Machine-learning estimates, not calculations

Crystal	Method	Remark	Work of separation [J/m²]
indium(001) grown on Pd3B(110)	surrogate r2SCAN+rVV10	-	2.81
Pm-3n Mo3Ge(100) on I41md NbP(001)	surrogate r2SCAN+rVV10	-	5.09
Fd-3m ZnGa2O4(100) on I-4 ZnGa2Te4(100)	surrogate r2SCAN+rVV10	-	1.24
NbIr3(100) grown on platinum tetrafluoride (010)	surrogate r2SCAN+rVV10	this method failed a lab check: work of separation	4.27